{"formula": "NiNbO3", "sg": "Cc, #9", "xc": "ML-r2SCAN+U", "B_0 [GPa]": 189}
{"formula": "Ba2CuSeO6", "sg": "I4/mmm, #139", "xc": "ML-r²SCAN", "B_0 [GPa]": 120}
{"formula": "Li6HfNbS8", "sg": "P-4m2, #115", "xc": "ML-r²SCAN", "B_0 [GPa]": 23.9}
{"formula": "V2O(BO3)", "sg": "P21/c, #14", "xc": "ML-r2SCAN+U", "B_0 [GPa]": 172}
{"formula": "FeCGe", "sg": "P63/mmc, #194", "xc": "ML-r²SCAN", "B_0 [GPa]": 152}
{"formula": "Rb9NdSe6", "sg": "I4/m, #87", "xc": "ML-r2SCAN+rVV10", "B_0 [GPa]": 17.4}
{"formula": "HfPt5In2", "sg": "I4/mmm", "xc": "ML-r²SCAN", "B_0 [GPa]": 192}
{"formula": "ReCd8Zn7Si16P32", "sg": "C2, #5", "xc": "ML-r²SCAN", "B_0 [GPa]": 88}